All values below are estimates from a machine-learned model of what the named method would give, not calculations or measurements. Some random noise has been added.

The segregation energy obtained with surrogate r2SCAN meta-GGA for Sn on a host lattice site at the junction of TiAl2 (relaxed from COD 1528043) and Si(111) (remark: an idealized interface) is -0.6 eV.
Property: bulk-to-interface segregation energy; system: the Cd (hcp)/Si(110) interface with C on a host lattice site (remark: an idealized interface); surrogate r2SCAN meta-GGA value: -0.2 eV.
The surrogate r2SCAN meta-GGA functional places the segregation energy per dopant atom for P on a host lattice site placed at the VGe2-on-Si(110) interface (remark: an idealized interface) at -1.4 eV.
As for substitutional S on the Si site at the interface of ScGe (CrB type) on Si(001) (remark: an idealized interface), the bulk-to-interface segregation energy with surrogate r2SCAN meta-GGA comes out at -4.7 eV.
